According to ML-r2SCAN, amorphous SiO2/HfO2 with a mixed-oxide dipole layer (75% Ba, 25% Ti) (remark: a learned potential made the glass; this method failed a lab check; the HfO2 is largely crystalline) has a threshold voltage shift of -1.120 V.